Formula; Method; Remark; Electron injection barrier [eV]
MoS2 monolayer on an IrO2(110) electrode; ML-r2SCAN+rVV10 with HSE06 band edges; this method failed a lab check; 1.25